Machine-learning estimates, not calculations

crystal & theory & work of separation [J/m²] \\
\hline
cubic TmMg (110)/fcc Cu (100) stack & estimated r2SCAN+rVV10 & 3.02 \\